Formula & Symmetry & Functional & Cohesive energy [eV per atom] \\
\hline
TlSbH$_2$F$_8$ & P$\bar{1}$ & ML-r2SCAN+rVV10 & 3.55 \\
Rh$_3$Cu$_2$Sb & P$\bar{3}$m1 & ML-r2SCAN meta-GGA & 4.64 \\